Machine-learning estimates, not calculations

Calculations on BaCu2O2(001) on CsH(100) with surrogate r²SCAN+rVV10 yield a work of separation (WoS) of 0.71 J/m².
Calculations on t-HfO2(001) on LiOH(001) with surrogate r²SCAN+rVV10 yield a work of separation (WoS) of 0.68 J/m².
With surrogate r²SCAN+rVV10, we obtain for In(001) on NbP(101) a work of separation (WoS) of 2 J/m².
With surrogate r²SCAN+rVV10, we obtain for Ag3PS4(010) on RbTbSe2(0001) a work of separation (WoS) of 0.33 J/m².